| Crystal | Functional | Remark | Work of separation W_sep [J/m²] |
|---|---|---|---|
| Ni2Si(101) covered by Ir(001) | ML-r2SCAN+rVV10 | this method failed a lab check | 4.95 |